Estimates for ideal, clean interfaces

TiAlN₂(001) [rock salt (100)]/Mo₂B(211) was studied in ML-estimated r2SCAN+rVV10, where its work of separation equals 3.23 J/m².
α-W(100)/Cu₂ZnSnSe₄(001) was studied in ML-estimated r2SCAN+rVV10 (remark: this method failed a lab check: work of separation), where its work of separation equals 3.31 J/m².
Fe(100)/LaMg₃(100) was studied in ML-estimated r2SCAN+rVV10, where its work of separation equals 2.67 J/m².
Within ML-estimated r2SCAN+rVV10, CuAu(101) on La2SiO5(100) (X1 oxyorthosilicate structure) (remark: this method failed a lab check: a work of adhesion's change between two substrates) is found to have a work of separation of 0.92 J/m².